arsenic(0001)/monolayer hafnium disulfide was studied in ML-r2SCAN+rVV10, where its ideal work of separation (unrelaxed) equals 0.3 J/m2. Within ML-r2SCAN+rVV10, tungsten(111)/monolayer tungsten diselenide is found to have an ideal work of separation (unrelaxed) of 1.3 J/m2. monolayer WSSe (S side down) on ZrC(100) was studied in ML-r2SCAN+rVV10, where its ideal work of separation (unrelaxed) equals 0.5 J/m2. Within ML-r2SCAN+rVV10, Ti2CCl2/monolayer bismuth oxyiodide is found to have an ideal work of separation (unrelaxed) of 0.2 J/m2. bismuth(0001)/monolayer platinum disulfide was studied in ML-r2SCAN+rVV10, where its ideal work of separation (unrelaxed) equals 0.3 J/m2. monolayer SnSe2 on Os(10-10) was studied in ML-r2SCAN+rVV10, where its ideal work of separation (unrelaxed) equals 5.8 J/m2. Within ML-r2SCAN+rVV10, monolayer antimonene on NbN(100) is found to have an ideal work of separation (unrelaxed) of 1.4 J/m2. cobalt disilicide (111)/monolayer MoSSe (Se side down) was studied in ML-r2SCAN+rVV10, where its ideal work of separation (unrelaxed) equals 0.4 J/m2.